Machine-learning estimates, not calculations

Compound, System, Method, Remark, -2/-3 ionization level above the VBM [eV]
ferroelectric orthorhombic HfO2, Si_O substitutional defect next to W occupying one Hf site, ML-predicted HSE06, shallow levels aren't counted, 5.16